amorphous Si57Ge16K15Al12 oxide by ML-r²SCAN (remark: a learned potential made the glass) → static dielectric constant ε_0 5.23
Ge9H10IN3O (P-1) by ML-r2SCAN+rVV10 → m_h 1.98 m_0
magnesium thioaluminate (MgAl2S4) (Imma) by ML-r²SCAN (remark: without LO-TO splitting) → ω_max(Γ) 499 1/cm
polar orthorhombic ZrO2(100) deposited on Sb2S3(100) by ML-r2SCAN+rVV10 (remark: this method failed a lab check) → interface separation energy 0.46 J/m²
ScMn(2 1 1) surface (Pm-3m) by ML-PBEsol → WF 3.32 eV
CaPbMo6S8 (P1) by ML-r2SCAN+rVV10 → shear elastic modulus 36.4 GPa
germanium(IV) sulfide (GeS2) (P21/c) by ML-r2SCAN and r2SCAN+rVV10 → clamped-ion dielectric permittivity ε(∞) 4.66
Zn3Te2Se (Cc), point defect Cu(Zn) by ML-HSE06 (remark: further charges may be stable) → acceptor level (0/-1) above E_v 0.35 eV
V2AsIO6 (C2/c) by ML-r2SCAN+U → shear elastic modulus 15.9 GPa
SrCo12O19(10-12) surface (P63/mmc) by ML-r²SCAN → ionisation energy 4.61 eV
CuNpS2 (P21/c) by ML-r2SCAN+rVV10 → κ_L (avg., isotopically pure, 300 K, r2SCAN-BTE) 1.89 W/(m·K)
α-tantalum metal, dilute-limit Na incorporation by ML-r²SCAN → heat of solution ΔH_sol from the pure element 2.80 eV
NbAuB (Pnma), neutral point defect Va(Nb), under niobium-rich conditions by ML-r2SCAN+rVV10 → defect formation energy 2.68 eV
ordered Ta3W1.5Mo0.5 (P21/m) by ML-r²SCAN → predicted band gap 0.00 eV
RbSr2RuO6 (P21/c) by ML-r²SCAN → predicted band gap 0.07 eV
BiCu2SbS4 (Pm) by ML-HSE06 → predicted band gap 1.30 eV
vanadium(IV) oxide sulfate (VO(SO4)) (C2) by ML-r2SCAN+U and HSE06 → clamped-ion dielectric permittivity ε(∞) 3.43
stack with a mixed oxide of strontium (50%) and titanium (50%) between amorphous SiO2 and amorphous HfO2 by ML-r²SCAN (remark: a learned potential made the glass; this method failed a lab check; the HfO2 is largely crystalline) → V_th shift -0.628 V
K4PdI6(1 0 0) surface (P4/mnc) by ML-r2SCAN+rVV10 → specific surface energy 0.22 J/m²
BaF2(111) deposited on FeGa3(111) by ML-r2SCAN+rVV10 (remark: this method failed a lab check) → interface separation energy 0.57 J/m²
LiHoS2 (R-3m) by ML-r²SCAN → electron band mass 0.48 m_0
Si0.59B0.41OxNy glass (N/(N+O) = 0.48) by ML-r²SCAN (remark: a learned potential made the glass) → static dielectric constant ε_0 5.14
BAsO4(100) deposited on Ta2B(001) by ML-r2SCAN+rVV10 (remark: this method failed a lab check) → interface separation energy 3.96 J/m²
Na2O/ZrO2-doped TeO2 glass (14.3 mol% Na2O and 6.9 mol% ZrO2) by ML-r2SCAN+rVV10 (remark: a learned potential made the glass) → ΔE_form -1.42 eV atom⁻¹
Ce4Cr7CoSn2Se3S12 (Cmmm) by ML-r²SCAN → predicted band gap 0.00 eV
TiCr2N3(01-15) surface (R-3m) by ML-r²SCAN → WF 3.93 eV
Al2V5Ni7Pt4 (P4/mmm) by ML-r²SCAN → free-carrier plasma frequency 2.86 eV
Pm-3m RuAl(100) on Immm RbO(011), fit 2 by ML-r2SCAN+rVV10 with HSE06 band edges (remark: this method failed a lab check) → electron injection barrier 2.51 eV
Al0.76B0.17Si0.07OxNy glass (N/(N+O) = 0.5) by ML-r²SCAN (remark: a learned potential made the glass) → static dielectric constant ε_0 8.7
Mg6B2N (P-6m2) by ML-r²SCAN → bulk resistivity at room temperature 12.9 micro-ohm cm
Si4GeP3 (Pm), (011) surface by ML-RPBE → E_ad of H using RPBE -0.58 eV
TiO2-SiO2-Al2O3 glass (42.9 mol% SiO2 and 9.9 mol% Al2O3, balance TiO2) by an ML model of a learned potential → mass density (ρ) 2.98 g/cm^3